Surrogate-model predictions

hexagonal La2O3 (space group P-3m1), C on O's site next to W on La's site
functional: ML-estimated DFT-HSE06
remark: shallow levels aren't counted
E(3-/4-) - E_VBM: 5.27 eV